Surrogate-model predictions

| crystal | functional | remark | interfacial work of separation [J/m2] |
|---|---|---|---|
| interface between V(110) and Si3N4(10−10) (β-silicon nitride type) | surrogate r2SCAN+rVV10 | this method failed its lab check | 3.7 |
| P6/mmm ZrB2(0001) on Fd-3m ScNi2(111) | surrogate r2SCAN+rVV10 | - | 5.1 |